A fitted model's guesses for possibly hypothetical materials

We ran ML-HSE on a (310)-oriented surface of lanthanum chromium sulfide (La2CrS6) in C2/c (from the bulk band edges) and found that its ionisation energy is 5.97 eV.
We ran ML-HSE on Ca2GeSe3(001) in Immm (from the bulk band edges) and found that its ionisation energy is 4.91 eV.
When a (110)-oriented surface of cesium gold iodide (Cs4AuI3) in Im-3m (from the bulk band edges) is calculated with ML-r2SCAN+rVV10, the ionisation energy is 4.64 eV.
We ran ML-HSE on a (110)-oriented surface of francium magnesium platinum hydride (Fr2Mg2PtH6) in Pnma (from the bulk band edges) and found that its ionisation energy is 3.70 eV.